| formula | space group | system | functional | remark | result |
|---|---|---|---|---|---|
| AlGeP | #156 | Se substitutional on P | ML-HSE | further charges may be stable | transition level above valence band (+1/0) 1.25 eV |
| BaCa3(P2O7)2 | #14 | - | ML-r²SCAN | - | mean electron effective mass 0.54 m_e |
| (100)-oriented hafnium germanate surface | #65 | - | an ML model of the study of adsorption in HSE06+D4 (starting from r²SCAN's structures) | - | adsorption energy of F by HSE06+D4 1.30 eV |
| LuTaO4 (11-1)/InSe (0001) (P63/mmc) heterojunction | - | - | ML-r²SCAN+rVV10 with HSE06 band edges | - | valence offset (film less substrate) -2.49 eV |
| amorphous SiTeSe (atomic ratio Si:Te:Se = 26:18:56) | - | - | an ML model of a learned potential | - | density 3.57 g/cm³ |
| Y8Te9S7 | Pm | (001) surface | ML-RPBE | - | adsorption energy of OH by RPBE 0.21 eV |
| Al(001) on YF3(010) (β-YF3 structure) | - | - | ML-r²SCAN+rVV10 | this method failed a lab check | work of separation 0.23 J/m² |
| (111)-oriented Ga26AlN27 surface | #225 | - | ML-r²SCAN | - | surface energy 1.56 J/m2 |
| Fr2LiAlP2 | Ibam | (010) surface | ML-r²SCAN+rVV10 | - | ionization energy 1.40 eV |
| P-3m1 HfS2(0001) on Cmcm Sr3Sn2O7(100) | - | - | ML-r²SCAN+rVV10 | this method failed a lab check | work of separation 0.37 J/m² |
| CdAlGeAs3 | #122 | - | ML-r²SCAN | without LO-TO splitting | highest zone-center phonon frequency 349 cm-1 |
| RbCuHfTe3 | P21/m | - | ML-r²SCAN+rVV10 | - | mean linear thermal expansion at 300 K 19.4 ppm/K |
| amorphous Ti70Ta15Zr15 oxide | - | - | ML-r²SCAN+rVV10 | a learned potential made the glass | density 4.95 g/cm³ |
| CuOsO3 | I4122 | - | ML-r²SCANh | - | predicted band gap 0.60 eV |
| Si0.84375Ge0.15625/In0.125Ga0.875As0.25P0.75 on Si0.75Ge0.25(001) | - | - | ML-HSE06+SOC | this method failed a lab check | hole barrier from the first layer into the second 0.05 eV |
| monolayer Bi2Se3 contacted by Rh (111) | - | - | ML-r²SCAN+rVV10 with HSE06 band edges | this method failed a lab check | electron barrier -0.66 eV |
| BiInSe3 | #11 | - | ML-DD-r²SCANH with spin-orbit coupling | - | predicted band gap 1.07 eV |
| (001)-oriented LiLa2RuO6 surface | #8 | - | ML-r²SCAN | - | ionization energy 4.28 eV |
| amorphous Mg48Si46La6 oxide | - | - | ML-r²SCAN | a learned potential made the glass | predicted gap with tail states 4.28 eV |
| scandium(III) oxide | #206 | Zn substitutional on O | ML-DD-RSH-CAM | further charges may be stable | transition level above valence band (+1/0) 5.15 eV |
| KNbO3–AgNbO3 heterointerface, pseudomorphic on BiScO3(001) | - | - | an ML model of a dielectric-dependent hybrid+SOC | this method failed a lab check | hole barrier from the first layer into the second -0.56 eV |
| Th4AgAs3 | Pm-3m | - | ML-r²SCAN+rVV10 | - | bulk modulus 104 GPa |
| Mg3Al/a-Al2O3 gate stack | - | - | ML-r²SCAN | a learned potential made the glass | unrelaxed work of separation 1.63 J/m² |
| Nb13Ge3 | Fm-3 | - | ML-r²SCAN | - | plasma frequency 2.62 eV |
| CuZn (110) deposited on Ta2C (01−12) | - | - | ML-r²SCAN+rVV10 | this method failed a lab check | work of separation 3.26 J/m² |
| (01-12)-oriented Hf3OsV2 surface | #164 | - | ML-r²SCAN | - | work function 4.10 eV |
| Hf6Ti2Zn3Si8W | #127 | - | ML-r²SCAN | - | plasma frequency 2.51 eV |
| AuSb2 on AlN(000-1) | - | - | ML-r²SCAN with HSE06 band edges | this method failed a lab check | electron barrier 3.18 eV |
| Tl3Fe3Te2CO12 | #13 | - | ML-r²SCAN+U | - | mean electron effective mass 1.66 m_e |
| Fe11RuGa24 | C2 | (13-1) surface | ML-r²SCAN | - | surface energy 1.26 J/m2 |
| Ho2Al11GaGeRu3 | #26 | - | ML-r²SCAN | - | bulk modulus 121 GPa |
| gold | - | Si at infinite dilution | ML-r²SCAN | - | heat of solution from its element 0.98 eV |